| Formula | Space group | System | Method | Remark | Result |
|---|---|---|---|---|---|
| Si$_{0.12}$As$_{0.19}$Sb$_{0.27}$Te$_{0.08}$S$_{0.34}$ glass | - | - | ML-hybrid DFT (HSE06) | a learned potential made the glass | predicted electronic band gap ignoring tail states 1.87 eV |
| Rb$_{2}$ScSbSe$_{4}$ | R-3m, rhombohedral | - | ML-DFT (r2SCAN) | - | ΔE$_{f}$ -1.30 eV atom⁻¹ |
| SmNi4Sn2 | I4/mcm | (100) slab | an ML model of the study of adsorption in HSE06+D4 (starting from r2SCAN+rVV10's structures) | - | hydrogen adsorption energy E$_{ads}$ at the HSE06-D4 level -0.71 eV |
| LiF (001)/Cu (111) interface | - | - | ML-r2SCAN+rVV10 with HSE06 band edges | - | Φ$_{Bn}$ 6.43 eV |
| ZnReS$_{4}$ | C2/m, monoclinic | - | ML-hybrid DFT (HSE06) | - | predicted E$_{g}$ 0.06 eV |
| InGaAs$_{2}$ (001) contacted by NiGe | - | - | ML-DFT (r2SCAN) | - | interface energy per unit area 1.09 J m⁻² |
| Li$_{2}$NiTeO$_{6}$ | Pnn2, orthorhombic | - | ML-DFT (r2SCAN) | without LO-TO splitting | highest optical phonon frequency at Γ 769 cm^-1 |
| amorphous Ga85Zn15 oxide | - | - | ML-r2SCAN+rVV10 | a learned potential made the glass | formation energy per atom (E$_{form}$) -1.95 eV atom⁻¹ |
| La$_{4}$PdSe$_{3}$ | P2/c, monoclinic | neutral vacant Se site, Se-rich chemical potentials | ML-r2SCAN+rVV10 | - | energy of formation 4.95 eV |
| Ni6TiO8 | Fm-3m | (111) surface | ML-DFT (PBEsol) | - | surface formation energy 1.70 J m⁻² |
| Si (001) contacted by CoAl, with Sr segregation | - | - | ML-r2SCAN with HSE06 band edges | this method failed a lab check | Φ$_{Bn}$ 0.32 eV |
| CaMnGa$_{2}$Se$_{5}$ | Pm, monoclinic | - | ML-DFT (r2SCAN) | - | hole mass 1.45 m_0 |